Compound  Symmetry  Case  Theory  Remark  (0/-) CTL above the VBM [eV]
CZGS (Cu2ZnGeS4)  I-42m, No. 121  Cu on the Zn site (Cu_{Zn})  ML-r2SCAN with HSE06 band edges  further charges may be stable  0.19